Machine-learning estimates, not calculations

We ran estimated HSE06 on a defect pair of a vanadium interstitial and a vanadium interstitial in monoclinic gallium oxide and found that its E_bind for (vanadiumᵢ-vanadiumᵢ)⁺ from vanadiumᵢ⁰ + vanadiumᵢ⁺ (positive = bound) is 0.96 eV.
We ran estimated HSE06 on B on C's site next to Cr on C's site in 4H-SiC (P63mc) (remark: shallow levels aren't counted) and found that its (0/-) level relative to the valence band maximum is 2.11 eV.
We ran ML-predicted HSE06 on Ag on Si's site next to S on Si's site in diamond cubic Si (Fd-3m) and found that its E_bind for (Ag_Si-S_Si)⁰ from Ag_Si⁻ + S_Si⁺ (positive = bound) is 2.31 eV.
When a defect pair of a Na-on-Ti substitution and a Ba-on-Ti substitution in rutile (titanium dioxide) is calculated with ML-estimated HSE06, the E_bind for (Ba_Ti-Na_Ti)³⁻ from Ba_Ti⁰ + Na_Ti³⁻ (positive = bound) is 0.62 eV.
When S hopping between interstitial positions in zinc-blende gallium phosphide (net charge 0) is calculated with ML-predicted r2SCAN, the migration barrier is 1.01 eV.
When a defect pair of a Mn interstitial and a Se-on-O substitution in hexagonal lanthanum oxide is calculated with estimated HSE06, the E_bind for (Se_O-Mnᵢ)³⁺ from Se_O⁰ + Mnᵢ³⁺ (positive = bound) is 0.58 eV.
When a defect pair of a Cu interstitial and a C-on-B substitution in h-boron nitride is calculated with ML-HSE06, the E_bind for (C_B-Cuᵢ)⁻ from C_B⁰ + Cuᵢ⁻ (positive = bound) is 1.4 eV.
We ran ML-predicted HSE06 on a defect pair of a Hf-on-Zr substitution and a Cu-on-Zr substitution in monoclinic zirconia (P2₁/c, No. 14) (remark: shallow levels aren't counted) and found that its (-/2-) level relative to the valence band maximum is 1.97 eV.
When a defect pair of a Cu interstitial and a F-on-O substitution in quartz (silica) (P3₂21, No. 154) is calculated with estimated HSE06, the E_bind for (F_O-Cuᵢ)⁰ from F_O⁻ + Cuᵢ⁺ (positive = bound) is 2.59 eV.
When a defect pair of a Ga vacancy and a Re-on-Ga substitution in wurtzite gallium nitride is calculated with surrogate HSE06, the E_bind for E_F = E_v + E_g/2 (positive = bound) is 2.79 eV.
When a defect pair of an In-on-Al substitution and a C-on-N substitution in wurtzite aluminum nitride (P6₃mc, No. 186) is calculated with ML-estimated HSE06 (remark: shallow levels aren't counted), the (5+/4+) level relative to the valence band maximum is 0.15 eV.
We ran ML-estimated HSE06 on a defect pair of a Ti-on-Sc substitution and a C-on-O substitution in C-type scandium oxide and found that its E_bind for (C_O-Ti_Sc)⁵⁺ from C_O⁴⁺ + Ti_Sc⁺ (positive = bound) is -0.44 eV.
We ran estimated HSE06 on a defect pair of a Li interstitial and a Nb-on-Hf substitution in monoclinic hafnium oxide and found that its E_bind for n-type limit, E_F = E_c (positive = bound) is 0.12 eV.
We ran ML-HSE06 on a defect pair of a Zn-on-Al substitution and a Fe-on-Al substitution in sapphire (alumina) (remark: shallow levels aren't counted) and found that its (2-/3-) level relative to the valence band maximum is 7.93 eV.
We ran surrogate HSE06 on a defect pair of a Ga-on-P substitution and a Ga-on-P substitution in zinc-blende indium phosphide and found that its E_bind for (Ga_P-Ga_P)⁰ from Ga_P⁰ + Ga_P⁰ (positive = bound) is 0.85 eV.
We ran ML-estimated HSE06 on Lu on Si's site next to Ti on Si's site in Si2N2O (Cmc21) (remark: shallow levels aren't counted) and found that its (-/2-) level relative to the valence band maximum is 5.15 eV.